Rough figures, taken from calculations and perturbed at random.

Note that the approximate r²SCAN+rVV10 with HSE06 band edges valence band offset (film relative to the substrate) for the InTaO4 (110) [P2/c]/CdS (110) [F-43m] heterojunction is about -1.69 eV.
Method: approximate r²SCAN+rVV10 with HSE06 band edges; property: valence band offset (film relative to the substrate); structure: the AlInP2 (112) [P-4m2] [zincblende (110)]/OsAl2 (001) [I4/mmm] heterojunction; value: -0.30 eV.
We report the approximate r²SCAN+rVV10 with HSE06 band edges valence band offset (film relative to the substrate) for the Lu2WO6 (001) [P2/c]/ZrS3 (001) [P2_1/m] heterojunction as -1.05 eV.
Within approximate r²SCAN+rVV10 with HSE06 band edges, the valence band offset (film relative to the substrate) for the Lu2O3 (100) [Ia-3]/AlInN2 (010) [Pmc2_1] [wurtzite (10-10)] heterojunction comes to about -0.9 eV.
Based on approximate r²SCAN+rVV10 with HSE06 band edges, the valence band offset (film relative to the substrate) for P63/mmc WSe2(0001) on Fd-3m ZnGa2O4(111) is estimated at 0.59 eV.
The predicted valence band offset (film relative to the substrate) for the YNiBi (110) [F-43m]/CuInTe2 (110) [I-42d] heterojunction, using approximate r²SCAN+rVV10 with HSE06 band edges, is about 1.2 eV.
The valence band offset (film relative to the substrate) for P-3m1 HfS2(0001) on I-4 InPS4(100), according to approximate r²SCAN+rVV10 with HSE06 band edges, is about 0.6 eV.
Density functional theory with approximate r²SCAN+rVV10 with HSE06 band edges puts the valence band offset (film relative to the substrate) for P-3m1 MgCl2(0001) on I-42m Cu2ZnSiTe4(001) at -4.1 eV.
Applied to the Al2O3 (100) [C2/m]/ZnTe (110) [F-43m] heterojunction, approximate r²SCAN+rVV10 with HSE06 band edges gives the valence band offset (film relative to the substrate) as about -2.3 eV.
The approximate r²SCAN+rVV10 with HSE06 band edges valence band offset (film relative to the substrate) for P-3m1 Cs2PtC2(10-10) on Pnma GeS(001) is 0.61 eV.
Density functional theory with approximate r²SCAN+rVV10 with HSE06 band edges puts the valence band offset (film relative to the substrate) for the CuBSe2 (101) [I-42d]/Ca2GeO4 (010) [Pnma] heterojunction at 2.2 eV.
At the approximate r²SCAN+rVV10 with HSE06 band edges level, the valence band offset (film relative to the substrate) for the CsH (100) [Fm-3m]/Ca3SnO (100) [Pm-3m] heterojunction is about -3.6 eV.
For the SrO2 (001) [I4/mmm]/ZrO2 (001) [P4_2/nmc] heterojunction, we find the approximate r²SCAN+rVV10 with HSE06 band edges valence band offset (film relative to the substrate) to be 0.4 eV.
Based on approximate r²SCAN+rVV10 with HSE06 band edges, the valence band offset (film relative to the substrate) for the FeSi (100) [P2_13]/SrTe (100) [Fm-3m] heterojunction is estimated at about 0.61 eV.
Result for the InN (11-20) [P6_3mc]/Li3NbO4 (100) [I-43m] heterojunction, approximate r²SCAN+rVV10 with HSE06 band edges level, valence band offset (film relative to the substrate): 2.11 eV.
